Task: estimate the ML-r²SCAN result for Hf5Ge3 on AlGaSb2(001).
Answer: interfacial energy 0.7 J m⁻²

Task: estimate the ML-r²SCAN result for the AlGaSb₂(110)/TaB₂ interface.
Answer: interfacial energy 1.2 J m⁻²

Q: What does ML-r²SCAN give for the diamond(001)/CoGa₃ interface?
A: The interfacial energy is 3.9 J m⁻².

Q: What does ML-r²SCAN give for Y3Au2 on AlN(0001)?
A: The interfacial energy is 1.2 J m⁻².

Task: estimate the ML-r²SCAN result for VH2 on Cd2SeTe(001).
Answer: interfacial energy 1.0 J m⁻²

Task: estimate the ML-r²SCAN result for AuCu3 on GaSb(001).
Answer: interfacial energy 0.8 J m⁻²

Task: estimate the ML-r²SCAN result for the ZnTe(001)/TiC interface.
Answer: interfacial energy 0.8 J m⁻²

Task: estimate the ML-r²SCAN result for TiPt8 on α-Ga2O3(11-20).
Answer: interfacial energy 1.1 J m⁻²

Q: What does ML-r²SCAN give for Hf3Ge2 on AlN(0001)?
A: The interfacial energy is 2.1 J m⁻².

Task: estimate the ML-r²SCAN result for WIr on ZnS(110).
Answer: interfacial energy 1.8 J m⁻²

Q: What does ML-r²SCAN give for the GaSb(110)/Pd₃B interface?
A: The interfacial energy is -0.1 J m⁻².

Task: estimate the ML-r²SCAN result for the CdZnTe₂(110)/TiRh₃ interface.
Answer: interfacial energy 0.8 J m⁻²